Surrogate-model predictions

Task: estimate the ML-estimated HSE06 result for Sr on C's site next to interstitial Cl in C (Fd-3m).
Answer: binding energy Eb ((Sr_{C}–Cl_{i})^{••} from Sr_{C}^{•} + Cl_{i}^{•}, positive = bound) 2.24 eV

Q: What does ML-estimated HSE06 give for the Li-Ba pair (Li_{Si}–Ba_{Si}) in low quartz (O2Si)?
A: The binding energy Eb (neutral defects, positive = bound) is 4.58 eV.

Q: What does ML-predicted HSE06 give for the Nb-Mo pair (Nb_{Ga}–Mo_{Ga}) in beta-Ga2O3?
A: The binding energy Eb ((Mo_{Ga}–Nb_{Ga})^{×} from Mo_{Ga}^{×} + Nb_{Ga}^{×}, positive = bound) is 0.15 eV.

Task: estimate the ML-predicted HSE06 result for S on O's site next to Zn on In's site in bixbyite In2O3 (Ia-3).
Answer: binding energy Eb (EF at midgap, positive = bound) 1.95 eV

Task: estimate the ML-predicted HSE06 result for Al on Mo's site next to Br on S's site in 2H-MoS2 (P63/mmc).
Answer: binding energy Eb (EF at midgap, positive = bound) 1.27 eV

Task: estimate the surrogate HSE06 result for the Ba-As pair (Ba_{Hf}–As_{Hf}) in monoclinic HfO2.
Answer: binding energy Eb (neutral defects, positive = bound) 3.21 eV

Task: estimate the surrogate HSE06 result for the Mn-C pair (Mn_{i}–C_{Si}) in diamond cubic Si.
Answer: binding energy Eb ((C_{Si}–Mn_{i})^{••} from C_{Si}^{×} + Mn_{i}^{••}, positive = bound) -0.09 eV

Q: What does ML-predicted HSE06 give for the Si-Al pair (Si_{Ti}–Al_{Ti}) in rutile O2Ti (P4_2/mnm, No. 136)?
A: The binding energy Eb ((Al_{Ti}–Si_{Ti})′ from Al_{Ti}′ + Si_{Ti}^{×}, positive = bound) is 0.06 eV.

Q: What does surrogate HSE06 give for Ti on W's site next to Zr on W's site in 2H-WSe2 (P63/mmc)?
A: The binding energy Eb (EF at the VBM, positive = bound) is 0.18 eV.

Task: estimate the surrogate HSE06 result for the P-K pair (P_{C}–K_{C}) in 4H-CSi (P6_3mc, No. 186).
Answer: binding energy Eb ((K_{C}–P_{C})′ from K_{C}′′ + P_{C}^{•}, positive = bound) 0.79 eV

Q: What does estimated HSE06 give for As on Ga's site next to Sr on Ga's site in zinc-blende GaAs (F-43m)?
A: The binding energy Eb (EF at the CBM, positive = bound) is 0.28 eV.

Q: What does surrogate HSE06 give for the vacancy-Y pair (V_{Sc}–Y_{Sc}) in C-type O3Sc2?
A: The binding energy Eb (EF at the CBM, positive = bound) is 0.19 eV.

Task: estimate the ML-predicted HSE06 result for Cu on Al's site next to Mo on Al's site in θ-Al2O3 (C2/m).
Answer: binding energy Eb ((Cu_{Al}–Mo_{Al})′′ from Cu_{Al}′′ + Mo_{Al}^{×}, positive = bound) 0.27 eV

Task: estimate the ML-HSE06 result for the Lu-Cd pair (Lu_{Ga}–Cd_{Ga}) in hexagonal GaN.
Answer: binding energy Eb (neutral defects, positive = bound) 0.05 eV

Q: What does estimated HSE06 give for the In-Hf pair (In_{Zn}–Hf_{Zn}) in zincblende SZn?
A: The binding energy Eb (neutral defects, positive = bound) is 0.05 eV.

Task: estimate the ML-predicted HSE06 result for the W-N pair (W_{Zr}–N_{O}) in monoclinic O2Zr (P2_1/c, No. 14).
Answer: binding energy Eb (EF at the CBM, positive = bound) -0.08 eV